Surrogate-model predictions

- c-indium oxide, substitutional calcium impurity at the indium site complexed with a substitutional calcium impurity at the indium site (Ca_In–Ca_In): ML-estimated HSE06 E_bind for (Ca_In-Ca_In) (q = +1) formed from Ca_In (q = 0) + Ca_In (q = +1) (energy cost of separating the pair) 1.19 eV
- silicon, substitutional selenium complexed with a hydrogen interstitial defect (Se_Si–H_i): surrogate HSE06 (remark: shallow levels aren't counted) (+/0) level's depth below the conduction band minimum 0.1 eV
- h-boron nitride (P6_3/mmc, No. 194), substitutional beryllium impurity at the boron site complexed with a substitutional iron impurity at the boron site (Be_B–Fe_B): estimated HSE06 (remark: shallow levels aren't counted) (-/2-) level relative to the valence band maximum 4.34 eV
- sinoite (disilicon dinitride oxide), substitutional chlorine impurity at the nitrogen site complexed with a silicon-on-oxygen antisite defect (Cl_N–Si_O): ML-estimated HSE06 E_bind for neutral defects (energy cost of separating the pair) 3.08 eV
- hexagonal lanthanum oxide, substitutional silicon impurity at the lanthanum site complexed with a hydrogen interstitial defect (Si_La–H_i): ML-HSE06 E_bind for (Si_La-H_i) (q = -2) formed from Si_La (q = -1) + H_i (q = -1) (energy cost of separating the pair) 0.56 eV
- gallium arsenide, substitutional fluorine impurity at the arsenic site complexed with a sodium interstitial defect (F_As–Na_i): estimated HSE06 E_bind for Fermi level in the middle of the gap (energy cost of separating the pair) 0.4 eV
- theta-alumina, aluminum-on-oxygen antisite defect complexed with a beryllium interstitial defect (Al_O–Be_i): estimated HSE06 E_bind for neutral defects (energy cost of separating the pair) 2.07 eV
- 4H-silicon carbide, substitutional cadmium impurity at the silicon site complexed with a substitutional nickel impurity at the silicon site (Cd_Si–Ni_Si): estimated HSE06 E_bind for neutral defects (energy cost of separating the pair) 0.63 eV
- HfZrO4 (Pc), Na on Hf's site next to Sr on Hf's site, an ordered alloy: ML-predicted HSE06 E_bind for (Na_Hf-Sr_Hf) (q = -1) formed from Na_Hf (q = -1) + Sr_Hf (q = 0) (energy cost of separating the pair) 1.1 eV
- gallium phosphide, substitutional scandium impurity at the gallium site complexed with a substitutional zirconium impurity at the gallium site (Sc_Ga–Zr_Ga): ML-HSE06 (remark: shallow levels aren't counted) (+/0) level relative to the valence band maximum 1.8 eV
- orthorhombic yttrium fluoride, S_i diffusion, doubly positive: ML-predicted HSE06 migration barrier 1.28 eV
- cubic scandium oxide (Ia-3, No. 206), substitutional titanium impurity at the scandium site complexed with a nickel interstitial defect (Ti_Sc–Ni_i): ML-estimated HSE06 E_bind for neutral defects (energy cost of separating the pair) 0.5 eV
- calcium fluoride (Fm-3m, No. 225), substitutional iodine impurity at the fluorine site complexed with a fluorine vacancy defect (I_F–v_F): ML-predicted HSE06 (remark: shallow levels aren't counted) (+/0) level relative to the valence band maximum 7.76 eV
- zinc-blende ZnSe (F-43m), Ge on Zn's site next to Ta on Zn's site: ML-estimated HSE06 (remark: shallow levels aren't counted) (3+/+) level relative to the valence band maximum 1.03 eV
- monoclinic hafnium oxide, substitutional strontium impurity at the hafnium site complexed with an iron interstitial defect (Sr_Hf–Fe_i): ML-predicted HSE06 E_bind for (Sr_Hf-Fe_i) (q = +3) formed from Sr_Hf (q = 0) + Fe_i (q = +3) (energy cost of separating the pair) 0.91 eV
- aluminum nitride, substitutional carbon impurity at the nitrogen site complexed with a substitutional phosphorus impurity at the nitrogen site (C_N–P_N): surrogate HSE06 E_bind for (C_N-P_N) (q = +3) formed from C_N (q = +1) + P_N (q = +2) (energy cost of separating the pair) 1.6 eV
- rutile titanium dioxide, substitutional chlorine impurity at the oxygen site complexed with a manganese interstitial defect (Cl_O–Mn_i): estimated HSE06 E_bind for (Cl_O-Mn_i) (q = +7) formed from Cl_O (q = +3) + Mn_i (q = +4) (energy cost of separating the pair) -0.56 eV
- β-Si3N4 (P63/m), Hf on Si's site next to Na on Si's site: estimated HSE06 E_bind for (Hf_Si-Na_Si) (q = 0) formed from Hf_Si (q = 0) + Na_Si (q = 0) (energy cost of separating the pair) 0.58 eV
- beta-gallium oxide (C2/m, No. 12), substitutional cadmium impurity at the gallium site complexed with a substitutional nitrogen impurity at the oxygen site (Cd_Ga–N_O): surrogate HSE06 (remark: shallow levels aren't counted) (4+/3+) level relative to the valence band maximum 0.49 eV
- low quartz (silica), copper interstitial defect complexed with a lithium interstitial defect (Cu_i–Li_i): estimated HSE06 (remark: shallow levels aren't counted) (3+/2+) level relative to the valence band maximum 0.89 eV
- tetragonal germanium dioxide, substitutional iron impurity at the germanium site complexed with a substitutional gallium impurity at the germanium site (Fe_Ge–Ga_Ge): ML-predicted HSE06 E_bind for (Fe_Ge-Ga_Ge) (q = +1) formed from Fe_Ge (q = +1) + Ga_Ge (q = 0) (energy cost of separating the pair) 0.8 eV
- zincblende zinc sulfide, Ge_i diffusion, singly positive: ML-r²SCAN migration barrier 0.7 eV
- cuprite (cuprous oxide), substitutional sulfur impurity at the oxygen site complexed with a lithium interstitial defect (S_O–Li_i): surrogate HSE06 (remark: shallow levels aren't counted) (+/0) level's depth below the conduction band minimum 0.14 eV
- WS2 (P63/mmc), Si migration by the interstitial mechanism, bulk 2H, charge +4: surrogate HSE06 migration barrier 1.52 eV
- wurtzite ZnO (P63mc), interstitial Co next to interstitial Ni: ML-estimated HSE06 E_bind for (Co_i-Ni_i) (q = +4) formed from Co_i (q = +2) + Ni_i (q = +2) (energy cost of separating the pair) -1.58 eV
- cubic diamond (carbon), substitutional indium complexed with substitutional phosphorus (In_C–P_C): ML-predicted HSE06 (remark: shallow levels aren't counted) (2+/+) level relative to the valence band maximum 0.28 eV
- rhombohedral lanthanum aluminate, Sb_i diffusion, singly positive: ML-estimated r²SCAN migration barrier 1.11 eV
- m-zirconia, substitutional calcium impurity at the zirconium site complexed with a substitutional indium impurity at the zirconium site (Ca_Zr–In_Zr): ML-predicted HSE06 (remark: shallow levels aren't counted) (0/-) level relative to the valence band maximum 0.84 eV
- cassiterite (tin dioxide), substitutional strontium impurity at the tin site complexed with an oxygen vacancy defect (Sr_Sn–v_O): surrogate HSE06 (remark: shallow levels aren't counted) (2+/+) level relative to the valence band maximum 0.27 eV
- magnesium oxide, oxygen divacancy (v_O–v_O): ML-predicted HSE06 E_bind for neutral defects (energy cost of separating the pair) 0.1 eV
- germanium, bismuth-vacancy complex (Bi_Ge–v_Ge): ML-HSE06 E_bind for (Bi_Ge-v_Ge) (q = -2) formed from Bi_Ge (q = +1) + v_Ge (q = -3) (energy cost of separating the pair) 1.64 eV
- InP (F-43m), Cl migration by the interstitial mechanism, zinc-blende, charge +3: ML-r²SCAN migration barrier 1.6 eV